Ca4NbAs5 in I4/m, (100) surface by ML-r²SCAN => work function 3.75 eV
LaFeO3 in Pnma, O migration by the interstitial mechanism, charge: -2, path: the easiest by ML-HSE06 on a learned potential's paths => migration barrier 0.75 eV
KYS₂O₈ in P2₁/m, at T = 300 K by ML-r²SCAN => isotopically pure lattice thermal conductivity 1.27 W/(m K)
Hf2TaBi in P4/mmm by ML-r²SCAN => plasma frequency 4.37 eV
Sc₆Rh₇Ga₁₆ intermetallic in Fm-3m by ML-r²SCAN => bulk modulus 132 GPa
molybdenum-calcium-boron metallic glass (49 at.% Mo, 36 at.% Ca and 15 at.% B) by ML-r²SCAN (remark: a learned potential made the glass; the modulus is about 15% above a fully relaxed glass's) => Young's modulus 47.7 GPa
AgGaIr₂S₆ (silver gallium iridium sulfide) in P-1 by ML-r²SCAN => predicted band gap 0.45 eV
La₆YTi₄N₆ (lanthanum yttrium titanium nitride) in C2/m by ML-r²SCAN => phonon-limited resistivity at 300 K 91 μΩ cm